These calculated values have been blurred a little, so none is exact

| formula | space group | case | functional | remark | result |
|---|---|---|---|---|---|
| m-HfO2 | - | Sr replacing a Hf atom beside substitutional F on the O sublattice | approximate HSE06 | the host may rearrange around F_O–Sr_Hf(+2); a lower state of F_O–Sr_Hf(+2) may be missing; the host may rearrange around Sr_Hf(+1) | pair binding energy at total charge +2 0.23 eV |
| Al2O3 | R-3c | Be in interstitial configuration with charge +2, corundum | approximate r2SCAN | - | activation energy for migration (in all three dimensions) 1.59 eV |